A fitted model's guesses (not first-principles results).

ML-r²SCAN run on YMgGaGeBiPd [P-3m1, trigonal] finished: single-crystal elastic constant C11 = 128 GPa